Surrogate-model predictions

Fd-3m LaPt2(100) deposited on Pnma SrRuO3(010) / ML-r2SCAN+rVV10 / work of separation (WoS): 4.7 J/m^2
Pmmn Cu3Al(001) deposited on R-3 MgPdF6(0001) / ML-r2SCAN+rVV10 (remark: this method failed a lab check: work of separation) / work of separation (WoS): 4.6 J/m^2
Fm-3m Rb2S(110) deposited on Pnna BiTaO4(010) / ML-r2SCAN+rVV10 / work of separation (WoS): 0.92 J/m^2
Pm-3n W(111) on Pnma MoGe2(001) / ML-r2SCAN+rVV10 / work of separation (WoS): 5.58 J/m^2
Fddd TiSi2(010) deposited on Pm-3m YbPd(111) / ML-r2SCAN+rVV10 / work of separation (WoS): 3.14 J/m^2
P21/m ZrSe3(001) on Fm-3m K2S(111) / ML-r2SCAN+rVV10 / work of separation (WoS): 0.29 J/m^2
P2_13 RuSi(100) deposited on Fm-3m LuN(100) / ML-r2SCAN+rVV10 / work of separation (WoS): 2.58 J/m^2
Pmmn RuB2(001) deposited on Pm-3m ScPt3(111) / ML-r2SCAN+rVV10 / work of separation (WoS): 3.66 J/m^2
Cmcm YGe(001) deposited on P-4m2 Si3Ge(210) [diamond structure (310)] / ML-r2SCAN+rVV10 (remark: this method failed a lab check: work of separation) / work of separation (WoS): 2.02 J/m^2
I4/mmm Ca4Sb2O(001) on Pm-3m BaZrO3(100) / ML-r2SCAN+rVV10 / work of separation (WoS): 0.89 J/m^2
P-3m1 Zr5Te6(11-20) deposited on F-43m AlAs(110) / ML-r2SCAN+rVV10 (remark: this method failed a lab check: work of separation) / work of separation (WoS): 0.96 J/m^2
F-43m AlAs(100) deposited on R-3m Ca2AsI(10-14) / ML-r2SCAN+rVV10 / work of separation (WoS): 0.9 J/m^2